These calculated values have been blurred a little, so none is exact.

For the hole barrier from Si0.5Ge0.5 into Si of the interface of Si0.5Ge0.5 on Si(001) (remark: the alloy is an ordered stand-in), approximate r²SCAN yields 0.4 eV.
Approximate HSE predicts the hole barrier from Si0.5Ge0.5 into Si for the Si0.5Ge0.5/Si(110) interface (remark: the alloy is an ordered stand-in) to be 0.44 eV.
Method: approximate r²SCAN; property: hole barrier from In0.5Al0.5As into InP; structure: the In0.5Al0.5As/InP(001) heterojunction; value: 0.10 eV.
With exchange and correlation described by approximate HSE, the hole barrier from GaAs into Ge for the interface of GaAs on Ge(001) is about -0.7 eV.
Our approximate r²SCAN estimate of the hole barrier from In0.25Ga0.75As into GaAs for the In0.25Ga0.75As/GaAs(001) heterojunction is 0.14 eV.
Question: For the In0.25Ga0.75As/GaAs(001) heterojunction, what is the hole barrier from In0.25Ga0.75As into GaAs in approximate r²SCAN? Answer: about 0.3 eV.
This section concerns the Si0.5Ge0.5/Si(110) interface (remark: the alloy is an ordered stand-in), whose hole barrier from Si0.5Ge0.5 into Si in approximate HSE is about 0.29 eV.
The approximate r²SCAN value of the hole barrier from AlAs into GaAs for the AlAs/GaAs(001) heterojunction is -0.36 eV.
The table lists the approximate HSE hole barrier from Si0.5Ge0.5 into Ge for the Si0.5Ge0.5/Ge(001) interface (remark: the alloy is an ordered stand-in) as about -0.08 eV.
In this work, the hole barrier from In0.5Al0.5As into In0.5Ga0.5As for the In0.5Al0.5As/In0.5Ga0.5As(001) heterojunction at the approximate r²SCAN level is about -0.16 eV.
The approximate r²SCAN hole barrier from In0.25Ga0.75As into GaAs for the In0.25Ga0.75As/GaAs(001) heterojunction is 0.1 eV.
[approximate r²SCAN] The hole barrier from AlN into GaN for the AlN/GaN(0001) heterojunction is about -0.3 eV.
Result for the interface between Ge and the Si(111) substrate, approximate HSE level, hole barrier from Ge into Si: 0.88 eV.
The hole barrier from AlN into GaN obtained with approximate r²SCAN for the AlN/GaN(0001) heterojunction is about -0.35 eV.
Here the hole barrier from Si0.75Ge0.25 into Si for the Si0.75Ge0.25/Si(001) interface (remark: the alloy is an ordered stand-in) is given by approximate HSE as 0.32 eV.
